Compound & Space group & Functional & Effective mass of electrons [m₀] \\
\hline
Ca2Ta2O7 & Cmcm & ML-r2SCAN & 0.93 \\
triclinic LiNa$_{2}$AsO$_{4}$ & P$\bar{1}$ & ML-r2SCAN & 0.51 \\
monoclinic Cs$_{2}$AgP$_{2}$O$_{7}$ & Cc & ML-r2SCAN & 8.4 \\
trigonal VSb$_{2}$O$_{6}$ & P$\bar{3}$1m & ML-r2SCAN+U & 0.35 \\